Approximate values from a learned model

Crystal; Symmetry; Functional; Shear modulus [GPa]
Fe9IrRu2; C2/c; ML-r2SCAN meta-GGA; 87
rhombohedral LaNiPtGa; No. 160; ML-r2SCAN meta-GGA; 32.2
monoclinic Na6ZnSn2; No. 12; ML-r2SCAN+rVV10; 11.0
orthorhombic C2H12N6O6Te2Zn; No. 43; ML-r2SCAN+rVV10; 10.8
tetragonal PrIr2Al4; No. 136; ML-r2SCAN meta-GGA; 53
orthorhombic BiSc5Te4; No. 71; ML-r2SCAN+rVV10; 35.3
monoclinic C10H18O4S2; No. 14; ML-r2SCAN+rVV10; 6.3
LiSrRu3RhSb4; Pmm2; ML-r2SCAN meta-GGA; 48.7
Si10H10N4O; Cc; ML-r2SCAN+rVV10; 10.7
orthorhombic Mg3MoN4; No. 31; ML-r2SCAN+rVV10; 61
monoclinic Al7FeIO15; No. 15; ML-r2SCAN meta-GGA; 120
monoclinic Y2MgPtO6; No. 14; ML-r2SCAN meta-GGA; 79